Surrogate-model predictions

Crystal; Space group; System; Method; Remark; Result
α-aluminum(III) oxide; R-3c; complex of an iron-on-aluminum substitution and a gallium-on-aluminum substitution; estimated HSE06 hybrid DFT; -; binding energy for Fe_Al (q = +2) + Ga_Al (q = 0) → (Fe_Al–Ga_Al) (q = +2) (energy cost of separating the pair) -0.02 eV
NiSi; Pnma; Ga migration by the vacancy mechanism, orthorhombic, on Ni's site, paired with a vacancy of Ni; ML-predicted r2SCAN meta-GGA; -; migration barrier 2.48 eV
diamond-cubic Ge; Fd-3m; Te on Ge's site next to interstitial H; ML-predicted HSE06 hybrid DFT; -; binding energy for Te_Ge (q = +2) + H_i (q = -1) → (Te_Ge–H_i) (q = +1) (energy cost of separating the pair) 1.3 eV
molybdenite (moly disulfide); P63/mmc; complex of a phosphorus-on-sulfur substitution and a vanadium interstitial defect; estimated HSE06 hybrid DFT; shallow levels aren't counted; (+/0) defect level above the top of the valence band 1.18 eV
diamond cubic Si; Fd-3m; Pd on Si's site next to Pd on Si's site; ML-HSE06 hybrid DFT; -; binding energy for Pd_Si (q = -1) + Pd_Si (q = -1) → (Pd_Si–Pd_Si) (q = -2) (energy cost of separating the pair) 1.04 eV
bulk 2H-tungsten(IV) selenide; -; interstitial chromium diffusion, neutral; surrogate HSE06 hybrid DFT; -; migration barrier 1.05 eV
aluminium nitride; -; complex of a calcium-on-aluminum substitution and a chlorine-on-nitrogen substitution; ML-HSE06 hybrid DFT; -; binding energy for Ca_Al (q = -1) + Cl_N (q = +1) → (Ca_Al–Cl_N) (q = 0) (energy cost of separating the pair) 0.95 eV
antiferrodistortive strontium titanium trioxide; -; complex of a beryllium-on-strontium substitution and a potassium-on-titanium substitution; surrogate HSE06 hybrid DFT; shallow levels aren't counted; (+/-) defect level above the top of the valence band 0.93 eV
β-trisilicon tetranitride; -; V_N-mediated C_N diffusion, +2 charge state; estimated r2SCAN meta-GGA; -; migration barrier 4.07 eV
gallium monoarsenide; -; complex of a carbon interstitial defect and a hydrogen interstitial defect; estimated HSE06 hybrid DFT; -; binding energy for C_i (q = -1) + H_i (q = +1) → (C_i–H_i) (q = 0) (energy cost of separating the pair) 1.87 eV
zinc telluride; -; complex of a fluorine-on-tellurium substitution and a zinc monovacancy; ML-HSE06 hybrid DFT; -; binding energy for E_F at midgap (energy cost of separating the pair) 1.27 eV
bixbyite yttrium sesquioxide; -; interstitial bismuth diffusion, +5 charge state; surrogate r2SCAN meta-GGA; -; migration barrier 2.05 eV
zinc monoselenide; -; complex of a nickel-on-zinc substitution and a manganese interstitial defect; ML-estimated HSE06 hybrid DFT; -; binding energy for neutral pair from neutral constituents (energy cost of separating the pair) 1.06 eV
monoclinic zirconium(IV) oxide; P21/c; complex of a silicon-on-oxygen substitution and a fluorine interstitial defect; ML-estimated HSE06 hybrid DFT; shallow levels aren't counted; (3+/+) defect level above the top of the valence band 2.95 eV
hafnium zirconate; Pc; complex of a carbon-on-oxygen substitution and a chromium interstitial defect, chemically ordered alloy; surrogate HSE06 hybrid DFT; shallow levels aren't counted; (+/0) defect level below the bottom of the conduction band 2.57 eV
monoclinic hafnium(IV) oxide; -; complex of an yttrium-on-hafnium substitution and a nitrogen interstitial defect; ML-HSE06 hybrid DFT; shallow levels aren't counted; (0/-) defect level above the top of the valence band 2.82 eV
zircon-type hafnium(IV) silicate; -; interstitial iron diffusion, +1 charge state; ML-estimated r2SCAN meta-GGA; -; migration barrier 0.5 eV
zinc monoxide; -; complex of a fluorine-on-oxygen substitution and an yttrium-on-zinc substitution; ML-estimated HSE06 hybrid DFT; -; binding energy for E_F at the VBM (energy cost of separating the pair) -0.54 eV
4H-SiC; P63mc; B on C's site next to Ca on C's site; surrogate HSE06 hybrid DFT; -; binding energy for B_C (q = -1) + Ca_C (q = +1) → (B_C–Ca_C) (q = 0) (energy cost of separating the pair) 1.17 eV
cadmium(II) telluride; -; complex of a germanium-on-cadmium substitution and a scandium-on-cadmium substitution; surrogate HSE06 hybrid DFT; -; binding energy for neutral pair from neutral constituents (energy cost of separating the pair) 0.16 eV
bixbyite diindium trioxide; Ia-3; complex of a beryllium interstitial defect and a cobalt interstitial defect; surrogate HSE06 hybrid DFT; -; binding energy for Be_i (q = +2) + Co_i (q = +1) + 2 e⁻ → (Be_i–Co_i) (q = +1) (energy cost of separating the pair) -0.23 eV
2H-tungsten(IV) sulfide; P63/mmc; complex of a carbon-on-tungsten substitution and a germanium-on-tungsten substitution; surrogate HSE06 hybrid DFT; shallow levels aren't counted; (2-/3-) defect level below the bottom of the conduction band 0.08 eV
gallium monophosphide; -; complex of a chlorine-on-phosphorus substitution and a nitrogen-on-phosphorus substitution; estimated HSE06 hybrid DFT; shallow levels aren't counted; (2+/+) defect level above the top of the valence band 1.31 eV
MgO; Fm-3m; Li on Mg's site next to interstitial F; ML-estimated HSE06 hybrid DFT; shallow levels aren't counted; (0/-) defect level above the top of the valence band 1.47 eV
orthorhombic yttrium(III) fluoride; -; interstitial copper diffusion, +2 charge state; ML-predicted r2SCAN meta-GGA; -; migration barrier 1.65 eV
rutile germanium(IV) oxide; -; V_Ge-mediated Fe_Ge diffusion, neutral; ML-r2SCAN meta-GGA; -; migration barrier 3.01 eV
indium monophosphide; -; complex of a carbon-on-indium substitution and a potassium interstitial defect; surrogate HSE06 hybrid DFT; -; binding energy for neutral pair from neutral constituents (energy cost of separating the pair) 0.93 eV
diamond (carbon); -; complex of boron at a substitutional site and silicon at a substitutional site; ML-predicted HSE06 hybrid DFT; shallow levels aren't counted; (+/0) defect level above the top of the valence band 0.29 eV
alpha-calcium difluoride; -; complex of a scandium-on-calcium substitution and interstitial fluorine; ML-HSE06 hybrid DFT; shallow levels aren't counted; (+/0) defect level above the top of the valence band 1.33 eV
zinc-blende SiGe; -; complex of a gold-on-silicon substitution and a germanium monovacancy, chemically ordered alloy; ML-estimated HSE06 hybrid DFT; shallow levels aren't counted; (-/2-) defect level above the top of the valence band 0.78 eV
h-boron nitride; P63/mmc; complex of a calcium-on-boron substitution and a zinc-on-boron substitution; ML-HSE06 hybrid DFT; -; binding energy for Ca_B (q = +1) + Zn_B (q = 0) → (Ca_B–Zn_B) (q = +1) (energy cost of separating the pair) 1.22 eV
beta-Ga2O3; C2/m; Li on Ga's site next to interstitial N; ML-HSE06 hybrid DFT; shallow levels aren't counted; (2-/3-) defect level above the top of the valence band 3.92 eV